Estimates, from a fitted model

compound | ML-estimated bulk modulus B [GPa]
Cu6P5: 105
Zr3GeC2: 177
RhCO3F: 63
Eu2Si2O7 (europium pyrosilicate): 129
BaIn2Pb3S7: 44.2
F0.036Cu0.564In0.2Sn0.2: 89
PO2 (P42/mnm): 26.6
Cs3GdCl6: 16.3
RbAlSi2O6: 55
LuFe3: 120
MgZn6S7: 74
NiCo0.61Fe0.39P: 193
Ca2La2ZnW3O15: 114
CuF (copper monofluoride): 62
CuGeAs2: 75
Mn0.63Ga0.288Al0.032Co0.05: 113